Surrogate-model predictions

estimated HSE06 gives the S–F complex (S_O–F_O) in polar orthorhombic hafnium oxide (space group Pca21) a binding energy of the complex (F_O^{•} + S_O^{••••} ⇌ (F_O-S_O)^{•••••}, energy released on pairing) of -0.44 eV.

ML-predicted HSE06 predicts that a pair made of vanadium at an interstitial site and Mo at a substitutional site in silicon (Si) has a binding energy of the complex (neutral pair from neutral constituents, energy released on pairing) of 1.02 eV.

surrogate HSE06 predicts that the Fe–C complex (Fe_i–C_i) in cubic yttrium oxide has a binding energy of the complex (C_i^{×} + Fe_i^{•} ⇌ (C_i-Fe_i)^{•}, energy released on pairing) of 0.71 eV.

surrogate HSE06 gives the W–P complex (W_Sn–P_Sn) in rutile tin dioxide a binding energy of the complex (P_Sn^{•} + W_Sn^{•} ⇌ (P_Sn-W_Sn)^{••}, energy released on pairing) of 0 eV.